# Surrogate-model predictions for real and hypothetical materials (not first-principles results)

At the ML-DFT-PBEsol level, the (201) surface of Sc4As3S (Cmmm) shows a work function of 3.75 eV.

At the ML-r2SCAN+U level, CuNiHfO₄ (P1) shows an effective mass of electrons of 5.6 m₀.

At the ML-DFT-r2SCAN level, the (010) surface of RbCN (Pmmn) shows an IP of 6.41 eV.

At the ML-DFT-r2SCAN level, DyTa4Hg5 (Cmmm) shows a plasma frequency ωp of 4.35 eV.